Estimated by a model fitted to DFT

formula, functional, remark, work of separation [J/m2]
Fe₃O₄ (111) covered by BaAg₅ (0001), surrogate r2SCAN+rVV10, -, 2
Mn₃Ga (001) covered by Pd₄S (001), surrogate r2SCAN+rVV10, -, 4.2
Gd₂BiO₂ (001) covered by TiGe₂ (111), surrogate r2SCAN+rVV10, -, 2.1
cubic La (100) covered by ScSi (001), surrogate r2SCAN+rVV10, -, 2.1
Ra (110) covered by Nb₃Sn (100), surrogate r2SCAN+rVV10, -, 1.5
HfGeTe₄ (010) covered by BiFeO₃ (112̄0), surrogate r2SCAN+rVV10, -, 0.4
CuGaSe₂ (110) covered by CoAl₂O₄ (110), surrogate r2SCAN+rVV10, -, 1.1
SrWO₄ (101) covered by YbHg (100), surrogate r2SCAN+rVV10, this method failed a lab check: work of separation, 1.2
Ta₂C (011̄1) covered by Co₂Si (001), surrogate r2SCAN+rVV10, -, 4
NaCl (100) covered by HoHg (110), surrogate r2SCAN+rVV10, this method failed a lab check: work of separation, 0.4
MgAs₄ (100) covered by RuB₂ (001), surrogate r2SCAN+rVV10, this method failed a lab check: work of separation, 2
Hf₃Ge₂ (111) covered by MoSi₂ (110), surrogate r2SCAN+rVV10, -, 3.5
SrSnO₃ (010) covered by CaZrO₃ (010), surrogate r2SCAN+rVV10, -, 3.1
trigonal La₂O₃ (011̄1) covered by CaH₂ (001), surrogate r2SCAN+rVV10, -, 0.9
Ibam SiSe2(010) on P-4m2 InGaAs2(100) [zincblende (110)], surrogate r2SCAN+rVV10, -, 0.2
Ta₃B₂ (111) covered by AcH₂ (110), surrogate r2SCAN+rVV10, -, 1.8